Machine-learning estimates, not calculations

ML-predicted HSE06 run on cubic diamond (C), F_C-Si_C complex finished: pair binding energy at total charge -2 = 3.18 eV
estimated HSE06 run on bixbyite Sc2O3, Al substituting for Sc with Y at a site normally held by Sc as its nearest neighbour (remark: shallow levels aren't counted) finished: thermodynamic charge transition level (0/-1) from the valence band = 5.6 eV
estimated HSE06 run on zinc-blende GaAs (F-43m), K at an interstitial site immediately neighbouring the Cr interstitial (remark: shallow levels aren't counted) finished: transition level for +2/+1 relative to the VBM = 0.63 eV
ML-estimated HSE06 run on wurtzite AlN (P63mc), single Ti atom replacing Al directly beside one Mn atom in place of a host Al atom (remark: shallow levels aren't counted) finished: energy of the +1/0 transition above the valence band top = 1.69 eV
estimated r2SCAN run on 3C-SiC, mobile interstitial Co carrying total charge 0 finished: kinetic barrier to long-range diffusion = 1.85 eV
ML-predicted r2SCAN run on GaSb, interstitially diffusing P in charge state +1, zinc-blende finished: migration barrier = 0.57 eV
ML-predicted HSE06 run on silicon, N substituting for Si paired with O on the Si sublattice at nearest-neighbour distance finished: binding energy (positive if they attract) (N_Si(0) + O_Si(0) → N_Si–O_Si(0)) = 2.67 eV
estimated HSE06 run on beta-Si3N4, Ge on Si's site next to I on N's site finished: binding energy (positive if they attract) (Ge_Si(-2) + I_N(0) → Ge_Si–I_N(-2)) = 1.44 eV